compound  symmetry  system  theory  ionization potential [eV]
Ca4Y2O7  Cmmm  (110) surface  ML-DFT-r2SCAN  4.42